Predictions of a model fitted to DFT for materials that may not exist (not first-principles results)

YTe on Si(001), with segregated Pd was studied in ML-DFT (r2SCAN), where its energy per unit interface area equals 0.1 J m-2. the interface between VIr and AlN(10-10) was studied in ML-DFT (r2SCAN), where its energy per unit interface area equals 2.5 J m-2. the interface between CaGe and F-terminated diamond(001) was studied in ML-DFT (r2SCAN), where its energy per unit interface area equals -3.5 J m-2. Within ML-DFT (r2SCAN), Ti2N on SiGe(110) is found to have an energy per unit interface area of 1.1 J m-2. the interface between V3B2 and Cd2SeTe(001) was studied in ML-DFT (r2SCAN), where its energy per unit interface area equals 1.5 J m-2. Within ML-DFT (r2SCAN), the interface between Hf2Si and InAs(001) is found to have an energy per unit interface area of 0.4 J m-2. the interface between Y2In and Si(001), with segregated F was studied in ML-DFT (r2SCAN), where its energy per unit interface area equals -1.6 J m-2. Within ML-DFT (r2SCAN), the interface between RhPb2 and ZnO(0001) is found to have an energy per unit interface area of 1.0 J m-2. Within ML-DFT (r2SCAN), the interface between Sc3CoC4 and CdZnTe2(001) is found to have an energy per unit interface area of -0.2 J m-2. the interface between Pt2Ge and β-Ga2O3(001) was studied in ML-DFT (r2SCAN), where its energy per unit interface area equals 1.4 J m-2. the interface between HfPt3 and AlGaSb2(110) was studied in ML-DFT (r2SCAN), where its energy per unit interface area equals 0.6 J m-2. the interface between ScGa and O-terminated diamond(001) was studied in ML-DFT (r2SCAN), where its energy per unit interface area equals -6.0 J m-2. Within ML-DFT (r2SCAN), TiH2 on 3C-SiC(110) is found to have an energy per unit interface area of 1.9 J m-2. Within ML-DFT (r2SCAN), the interface between Ta5Si3 and GaN(0001) is found to have an energy per unit interface area of 2.1 J m-2. ZrGe on ZnS(110) was studied in ML-DFT (r2SCAN), where its energy per unit interface area equals -0.2 J m-2. Within ML-DFT (r2SCAN), the interface between Ni3B and Ge(111) is found to have an energy per unit interface area of 0.6 J m-2. the interface between Mo3P and In2AsP(001) was studied in ML-DFT (r2SCAN), where its energy per unit interface area equals 0.9 J m-2. Within ML-DFT (r2SCAN), the interface between NiGe and InGaP2(001) is found to have an energy per unit interface area of 1.0 J m-2. Within ML-DFT (r2SCAN), the interface between Nb3In and AlGaAs2(001) is found to have an energy per unit interface area of 0.5 J m-2. Within ML-DFT (r2SCAN), the interface between Hf and ZnS(110) is found to have an energy per unit interface area of -0.8 J m-2. the interface between LaS and c-BN(110) was studied in ML-DFT (r2SCAN), where its energy per unit interface area equals 3.2 J m-2. Within ML-DFT (r2SCAN), the interface between Ni2Si and AlGaN2(0001) is found to have an energy per unit interface area of 2.0 J m-2. Within ML-DFT (r2SCAN), CaAu5 on InGaP2(110) is found to have an energy per unit interface area of 0.2 J m-2. Within ML-DFT (r2SCAN), Ta2C on AlGaAs2(110) is found to have an energy per unit interface area of 1.4 J m-2. the interface between YB2 and Ge(111) was studied in ML-DFT (r2SCAN), where its energy per unit interface area equals 0.5 J m-2. Within ML-DFT (r2SCAN), the interface between HfW2 and AlSb(001) is found to have an energy per unit interface area of 0.9 J m-2. Within ML-DFT (r2SCAN), TiC on SiGe(001) is found to have an energy per unit interface area of 1.1 J m-2. the interface between RhSi and AlGaSb2(110) was studied in ML-DFT (r2SCAN), where its energy per unit interface area equals 0.8 J m-2. Within ML-DFT (r2SCAN), TiSi on BP(001) is found to have an energy per unit interface area of 1.3 J m-2. Within ML-DFT (r2SCAN), Gd on InGaAs2(110) is found to have an energy per unit interface area of -3.6 J m-2. Within ML-DFT (r2SCAN), the interface between Ti3Au and GaN(000-1) is found to have an energy per unit interface area of -0.5 J m-2. Within ML-DFT (r2SCAN), ZrIr2 on SiGe(110) is found to have an energy per unit interface area of 0.2 J m-2.